A machine-learned model estimated all of the following values to approximate the stated functional; they are not calculations or measurements. Some random noise has been added.

Property: neutral complex binding energy; system: a pair of adjacent defects in monolayer MoSe2 comprising a single Cl atom replacing Se and an added Al atom on top of the layer; estimated HSE06 value: 1.3 eV.
Based on estimated r2SCAN, the relaxed work of separation (impurity left on the energetically preferred surface) for Bi(0001) on Mo-ended rhombohedral MoB2-type MoB2(0001) with 5.6 atoms of F per square nanometre between them (remark: not checked against measurements) is estimated at about 0.49 J/m².
The value we adopt for the estimated r2SCAN+rVV10 work of separation after relaxation of the Pt(111)/O-ended delafossite-type PtCoO2(0001) boundary decorated with Cl impurities at 1.3e15 cm⁻² (remark: this method has passed no lab check, and failed one on pairs that react) is 0.5 J/m2.
Modelling a single Li atom replacing Si directly beside a single O interstitial in SiGe, ordered as zinc blende (the real alloy is random) with estimated HSE06, one finds that the neutral-pair binding energy is 1.4 eV.
With exchange and correlation described by estimated r2SCAN+rVV10, the relaxed adhesion energy (work per area to split the interface, minimized over which surface keeps the impurity) for CrB-type TaB(111) covered first with 12.3 atoms/nm² of P and then with NiAl(110) (remark: this method has passed no lab check, and failed one on pairs that react) is about 1.53 J/m².
For the In3CV complex in germanium (remark: all defects neutral), the total vacancy-dopant binding energy at the estimated HSE06 level of theory is 3.1 eV.
The estimated r2SCAN functional places the segregation energy per dopant atom for one Au atom in an interstitial position at an interface site in the amorphous Al2Ti2O7/Si(001) stack (remark: an idealized interface; a learned potential made the glass) at about -1.2 eV.
The table lists the estimated HSE06 complex binding energy (sum of the two neutral formation energies minus that of the neutral pair) for the first-neighbour pair formed by Al at an interstitial site and an extra S atom between lattice sites in diamond as about 4.47 eV.
